Machine-learning estimates (not calculations):

Within ML-r2SCAN+rVV10, amorphous As50Bi33Zn17 oxide (remark: a learned potential made the glass) is found to have a material density of 6.2 g/cm3.
a SrZrN2(10-14) (R-3m)/Cu(110) (Fm-3m) junction, lattice match 3 was studied in ML-r2SCAN+rVV10 (remark: this method failed a lab check), where its work of separation equals 1.8 J m-2.
a-Zr0.69Ni0.31 was studied in ML-r2SCAN (remark: a learned potential made the glass; the modulus is about 15% above a fully relaxed glass's), where its Young's modulus (Y) equals 72 GPa.
Within ML-HSE06 + SOC, the interface of Si0.75Ge0.25 with Si on InP(110) (remark: this method failed a lab check) is found to have a CBO (Si relative to Si0.75Ge0.25) of 0.0 eV.
Within ML-r2SCAN with HSE06 band edges, Si_{Cd} in Li4Zn2CdGe2P6 (I-4) (remark: further charges may be stable) is found to have a (+/0) donor level above the valence band of 1.3 eV.
Within ML-r2SCAN+U, Rb2MnUBr6 (C2/m) is found to have an electron band mass of 1.0 m0.
BiTi7O16 (P21/m) was studied in ML-r2SCAN, where its heat of formation equals -3.0 eV/atom.
Within ML-r2SCAN, the (112) surface of AcAl2HgAu5 (P42/mmc) is found to have a work function φ of 4.0 eV.
Within an ML model of a dielectric-dependent hybrid + SOC, the interface of SrHfO3 with KTaO3 on KTa0.25Nb0.75O3(001) (remark: this method failed a lab check) is found to have a CBO (KTaO3 relative to SrHfO3) of -2.4 eV.
Within ML-r2SCANh, C4H6O4 (P21/c) (remark: without LO-TO splitting) is found to have an ω_max(Γ) of 3227 cm-1.
The (11-20) facet of YCuSi (P63/mmc) was studied in ML-r2SCAN, where its work function φ equals 3.8 eV.
1L-BiOBr in contact with ZrTe2 was studied in ML-r2SCAN+rVV10 with HSE06 band edges (remark: this method failed a lab check), where its n-SBH equals 0.1 eV.
Within ML-r2SCAN, Cu6ZnIn (P-62m) is found to have an electrical resistivity at 300 K of 5 μΩ cm.
SnAs2 (Pna21) was studied in ML-r2SCAN+rVV10, where its bulk modulus K equals 27 GPa.
Rh3B7O13Cl (F-43c) was studied in ML-HSE06, where its heat of formation equals -2.0 eV/atom.
Within ML-r2SCAN+rVV10, Ba3Ra2Sr4As6 (Pnma) is found to have an electron band mass of 0.4 m0.
Within ML-HSE06, YCdTc2O8 (P-3m1) is found to have an estimated energy band gap of 0.0 eV.
non-crystalline Si0.2Sb0.04Te0.51Se0.25 was studied in ML-r2SCAN+D3 (remark: a learned potential made the glass), where its energy of formation (E_form) equals -0.1 eV/atom.
Within ML-r2SCAN, the (010) facet of Gd15Cu16CoO48 (Cm) is found to have a specific surface energy of 1.4 J m-2.
Within ML-HSE06 + SOC, In0.125Ga0.875As0.8125P0.1875/In0.9375Ga0.0625As0.75P0.25 on In0.375Ga0.625As(001) (remark: this method failed a lab check) is found to have a CBO (In0.9375Ga0.0625As0.75P0.25 relative to In0.125Ga0.875As0.8125P0.1875) of -0.3 eV.
MgHgZn2Se4 (I-42m) was studied in ML-r2SCAN and r2SCAN+rVV10, where its low-frequency dielectric constant equals 11.
Within ML-r2SCAN+rVV10, CrTeI (C2/m) (temperature: 300) is found to have a mean κ_lat at 300 K with no phonon–isotope scattering (r2SCAN phonon BTE) of 6 W m-1 K-1.
Within ML-r2SCAN, a dilute Nb dopant in cobalt (Fm-3m) is found to have a solution energy relative to the elemental solute of 0.1 eV.
the interface of β-Al0.25In0.25Ga1.5O3 with β-Al1.5Ga0.5O3 on β-Al1.5Ga0.5O3(−201) was studied in an ML model of a dielectric-dependent hybrid + SOC (remark: this method failed a lab check), where its CBO (β-Al1.5Ga0.5O3 relative to β-Al0.25In0.25Ga1.5O3) equals 1.3 eV.